Estimated by a model fitted to DFT

Within ML-predicted DFT-HSE06, the Cl-Li pair (Clᵢ–Li_Al) in 2H-AlN (remark: shallow levels aren't counted) is found to have a transition level above valence band (-2/-3) of 4.61 eV.
Within ML-DFT-HSE06, F on O's site next to interstitial Li in HfO2 (space group Pca21) is found to have a binding energy (positive if they attract) (Fermi level at the conduction band's bottom) of 1.03 eV.